Surrogate-model predictions

{"formula": "hafnon (HfSiO4)", "case": "B-Ni pair (B(Si)–Ni(i))", "xc": "ML-estimated hybrid DFT (HSE06)", "binding energy Eb (energy cost of separating the pair) for neutral pair from neutral constituents [eV]": 3.65}
{"formula": "SiC", "sg": "P6_3mc, hexagonal", "case": "Mn hopping between interstitial positions, 4H, +3 charge state", "xc": "ML-predicted hybrid DFT (HSE06)", "migration barrier [eV]": 2.8}
{"formula": "tetragonal SrTiO3", "sg": "I4/mcm", "case": "Ca on Sr's site next to Ca on Sr's site", "xc": "ML-predicted hybrid DFT (HSE06)", "binding energy Eb (energy cost of separating the pair) for neutral pair from neutral constituents [eV]": -0.18}
{"formula": "wurtzite GaN", "case": "Be-Ga pair (Be(i)–Ga(i))", "xc": "estimated hybrid DFT (HSE06)", "binding energy Eb (energy cost of separating the pair) for (Be(i)-Ga(i))• from Be(i)•• + Ga(i)• + 2 e⁻ [eV]": 0.7}
{"formula": "β-Ga2O3", "sg": "C2/m, monoclinic", "case": "Ti-N pair (Ti(Ga)–N(i))", "xc": "ML-estimated hybrid DFT (HSE06)", "binding energy Eb (energy cost of separating the pair) for n-type limit, EF = Ec [eV]": 0.47}
{"formula": "wurtzite AlN", "sg": "P6_3mc, hexagonal", "case": "B-Li pair (B(Al)–Li(i))", "xc": "ML-estimated hybrid DFT (HSE06)", "binding energy Eb (energy cost of separating the pair) for p-type limit, EF = Ev [eV]": 0.01}
{"formula": "α-quartz SiO2", "sg": "P3221", "case": "Mg on Si's site next to Y on Si's site", "xc": "estimated hybrid DFT (HSE06)", "remark": "shallow levels aren't counted", "triple acceptor level (3−/2−) below Ec [eV]": 2.82}
{"formula": "CuAu-I ordered GaInAs2", "sg": "P-4m2, tetragonal", "case": "Nb-vacancy pair (Nb(Ga)–V(Ga)), alloy in an ordered configuration", "xc": "ML-predicted hybrid DFT (HSE06)", "binding energy Eb (energy cost of separating the pair) for neutral pair from neutral constituents [eV]": 1.7}
{"formula": "theta-Al2O3", "sg": "C2/m", "case": "vacancy of O next to interstitial Co", "xc": "estimated hybrid DFT (HSE06)", "binding energy Eb (energy cost of separating the pair) for (V(O)-Co(i))•••• from V(O)•• + Co(i)•• [eV]": -1.67}
{"formula": "diamond cubic Si", "sg": "Fd-3m", "case": "Sb on Si's site next to interstitial Co", "xc": "ML-predicted hybrid DFT (HSE06)", "binding energy Eb (energy cost of separating the pair) for (Sb(Si)-Co(i))× from Sb(Si)• + Co(i)× + e⁻ [eV]": 0.06}
{"formula": "BN", "sg": "F-43m, cubic", "case": "N-site C complexed with the vanadium interstitial", "xc": "surrogate hybrid DFT (HSE06)", "binding energy Eb (energy cost of separating the pair) for (C(N)-vanadium(i))′ from C(N)′ + vanadium(i)× [eV]": 0.62}
{"formula": "rutile GeO2", "case": "C-Mn pair (C(O)–Mn(i))", "xc": "ML-predicted hybrid DFT (HSE06)", "remark": "shallow levels aren't counted", "acceptor level (−/0) above Ev [eV]": 3.57}
{"formula": "monoclinic ZrO2", "sg": "P2_1/c, monoclinic", "case": "S-Y pair (S(O)–Y(Zr))", "xc": "ML-hybrid DFT (HSE06)", "binding energy Eb (energy cost of separating the pair) for neutral pair from neutral constituents [eV]": 1.41}
{"formula": "anatase TiO2", "sg": "I41/amd", "case": "K on Ti's site next to La on Ti's site", "xc": "surrogate hybrid DFT (HSE06)", "remark": "shallow levels aren't counted", "transition level (4−/2−) above Ev [eV]": 1.89}
{"formula": "InGaZnO4", "sg": "P2/m", "case": "F on O's site next to Mg on In's site, an ordered alloy", "xc": "estimated hybrid DFT (HSE06)", "remark": "shallow levels aren't counted", "donor level (0/+) above Ev [eV]": 0.08}
{"formula": "zinc-blende AlAs", "sg": "F-43m", "case": "Cl on As's site next to interstitial H", "xc": "ML-hybrid DFT (HSE06)", "remark": "shallow levels aren't counted", "transition level (+/3+) above Ev [eV]": 0.01}
{"formula": "ZnO", "sg": "P6_3mc, hexagonal", "case": "V(Zn)-mediated Fe(Zn) diffusion, wurtzite, -2 charge state", "xc": "estimated DFT (r2SCAN)", "migration barrier [eV]": 1}
{"formula": "monoclinic HfO2", "sg": "P2_1/c, monoclinic", "case": "Li-Zr pair (Li(Hf)–Zr(Hf))", "xc": "estimated hybrid DFT (HSE06)", "binding energy Eb (energy cost of separating the pair) for neutral pair from neutral constituents [eV]": 0.06}
{"formula": "zinc blende InP", "sg": "F-43m, cubic", "case": "P-Ta pair (P(In)–Ta(In))", "xc": "estimated hybrid DFT (HSE06)", "binding energy Eb (energy cost of separating the pair) for (P(In)-Ta(In))••• from P(In)• + Ta(In)•• [eV]": -0.35}
{"formula": "2H-MoS2", "sg": "P63/mmc", "case": "Lu on Mo's site next to N on S's site", "xc": "ML-predicted hybrid DFT (HSE06)", "binding energy Eb (energy cost of separating the pair) for (Lu(Mo)-N(S))′′ from Lu(Mo)′ + N(S)′ [eV]": -0.16}
{"formula": "Si2N2O", "sg": "Cmc21", "case": "C on N's site next to Hf on Si's site", "xc": "ML-hybrid DFT (HSE06)", "binding energy Eb (energy cost of separating the pair) for (C(N)-Hf(Si))• from C(N)• + Hf(Si)× [eV]": -0.06}
{"formula": "Al5Y3O12", "sg": "Ia-3d, cubic", "case": "Be hopping between interstitial positions, garnet, +2 charge state", "xc": "ML-estimated DFT (r2SCAN)", "migration barrier [eV]": 1}
{"formula": "ZrHfO4", "sg": "Pc, monoclinic", "case": "Ca-O pair (Ca(Zr)–O(i)), alloy in an ordered configuration", "xc": "ML-estimated hybrid DFT (HSE06)", "binding energy Eb (energy cost of separating the pair) for (Ca(Zr)-O(i))′′ from Ca(Zr)′′ + O(i)× [eV]": 0.49}
{"formula": "diamond-cubic Ge", "sg": "Fd-3m, cubic", "case": "Cl on a lattice site complexed with the vanadium interstitial", "xc": "ML-estimated hybrid DFT (HSE06)", "binding energy Eb (energy cost of separating the pair) for (Cl(Ge)-vanadium(i))•• from Cl(Ge)• + vanadium(i)• [eV]": 1.2}